Machine-learning estimates, not calculations

HfZrO4 [Pc], As on Zr's site next to P on O's site, an ordered alloy | surrogate HSE06 (remark: shallow levels aren't counted) | transition level ε(8+/6+) measured down from the CBM: 4.7 eV
hafnia (HfO2) [Pca2_1], Lu_Hf–Ni_i pair | estimated HSE06 (remark: shallow levels aren't counted) | transition level ε(2+/+) measured down from the CBM: 4.75 eV